Surrogate-model predictions

Calculations on a P–Ag defect pair (P_Hf–Ag_Hf) in ferroelectric orthorhombic hafnium oxide with ML-estimated DFT-HSE06 (remark: shallow levels aren't counted) yield an acceptor ionization energy (−1/0) of 1.58 eV.